Approximate values from a learned model for possibly hypothetical materials (not simulated directly):

Crystal  Symmetry  Functional  Binding energy of the hole polaron [meV]
SSeTl  C2  ML-r2SCAN+rVV10 and r2SCAN  18